These calculated values have been blurred a little, so none is exact

We ran approximate HSE06 on one Sr atom in place of a host Hf atom immediately neighbouring a single H interstitial in Hf0.5Zr0.5O2 in hafnia's polar orthorhombic form, with Hf and Zr in alternate (001) planes (remark: the host may rearrange around Sr_Hf–H_i(+2); the host may rearrange around Sr_Hf–H_i(+1)) and found that its ε(+2/+1) above the valence band maximum is 0.3 eV. We ran approximate HSE06 on the Mg_Hf-Ti_Hf complex in polar orthorhombic HfO2 (remark: Mg_Hf–Ti_Hf(-4) may not be converged) and found that its energy gain upon Mg_Hf(-2) + Ti_Hf(-2) → Mg_Hf–Ti_Hf(-4) is -0.6 eV.